Estimated by a model fitted to DFT

| crystal | case | functional | remark | transition level below conduction band (0/-1) [eV] |
|---|---|---|---|---|
| monoclinic gallium oxide | substitutional Fe on the Ga site next to substitutional Na on the Ga site (Fe_Ga–Na_Ga) | ML-predicted HSE | shallow levels aren't counted | 3.05 |